Estimated by a model fitted to DFT

Task: estimate the ML-estimated HSE06 result for the nearest-neighbour configuration of the Ga interstitial and the Ti-on-Ga substitution in β-Ga2O3 (space group C2/m).
Answer: energy released by the reaction Ti_Ga(0) + Ga_i(+1) → Ti_Ga–Ga_i(+1) 0.29 eV